Machine-learning estimates, not calculations

We ran surrogate DFT-HSE06 on the I_O-Li_i complex in monoclinic gallium oxide and found that its pairing energy for (I_O-Li_i)[3+] from I_O[2+] + Li_i[1+] (energy cost of separating the pair) is -0.47 eV.
When the Na_W-O_i complex in 2H-tungsten diselenide is calculated with ML-predicted DFT-HSE06, the pairing energy for (Na_W-O_i)[2−] from Na_W[2−] + O_i[0] (energy cost of separating the pair) is 0.8 eV.